Rough figures, taken from calculations and perturbed at random.

This section concerns the Zn_{Sn}-Ga_{Sn} associate in rutile stannic oxide (remark: the host may rearrange around Ga_Sn–Zn_Sn(0)), whose complex binding energy (positive if bound) for neutral defects in approximate HSE06 is about 1.18 eV.
In the approximate r²SCAN description of migration of the calcium interstitial in rutile titania (P42/mnm, doubly positive) (remark: The test that the top is a first-order saddle didn't settle), the upper-bound estimate of the three-dimensional migration energy barrier is 1.7 eV.
Checked the approximate r²SCAN migration barrier in all three dimensions for migration of the tin interstitial in diamond-cubic elemental silicon (Fd-3m, doubly positive) and got about 1.09 eV.
As for the S_{O}-Ca_{Hf} associate in m-hafnium dioxide, the (0/+2) CTL above the VBM with approximate r²SCAN comes out at about 1.07 eV.
The (-1/+1) CTL above the VBM that approximate r²SCAN assigns to the H_{i}-Ca_{Hf} associate in m-hafnium dioxide (remark: the host may rearrange around Ca_Hf–H_i(+1)) is -0.1 eV.
For the Ta_{Hf}-Al_{Hf} associate in hafnium zirconate (Pc, atomically ordered alloy) (remark: the host may rearrange around Al_Hf–Ta_Hf(+2); the host may rearrange around Al_Hf(+1)), we find the approximate HSE06 complex binding energy (positive if bound) for Al_{Hf}^+1 + Ta_{Hf}^+1 ⇌ (Al_{Hf}-Ta_{Hf})^+2 to be about 0.30 eV.
Approximate r²SCAN predicts the complex binding energy (positive if bound) for Cl_{Te}^+1 + H_{i}^-1 ⇌ (Cl_{Te}-H_{i})^0 for the H_{i}-Cl_{Te} associate in zinc telluride (F-43m) to be 1.0 eV.
In approximate HSE06, the (-2/+1) CTL below the CBM associated with the V_{In}-Zr_{In} associate in bixbyite indium sesquioxide (remark: the host may rearrange around Zr_In–v_In(+1)) is 0.68 eV.
Approximate r2SCAN+rVV10 | orthorhombic YSi (001)/cubic Sc2O3 (110) (remark: this method failed a lab check: work of separation) | work of separation | about 1.49 J m-2
As for the H_{i}-Sr_{La} associate in rhombohedral lanthanum aluminum oxide, the complex binding energy (positive if bound) for Sr_{La}^-1 + H_{i}^+1 ⇌ (Sr_{La}-H_{i})^0 with approximate HSE06 comes out at 0.27 eV.
The metastable (-2/-1) CTL below the CBM obtained with approximate HSE06 for the Sr_{Zr}-Si_{Zr} associate in m-zirconium oxide is about 4.41 eV.
At the approximate r²SCAN level, the Ea for diffusion for the palladium–vacancy pair moving on the ruthenium sublattice in hcp ruthenium metal (P63/mmc) is about 4.66 eV.
Approximate r²SCAN predicts the binding energy between a solute atom and a vacancy (positive if favourable) for the silver–vacancy pair moving on the ruthenium sublattice in hcp ruthenium metal (P63/mmc) to be about 0.4 eV.
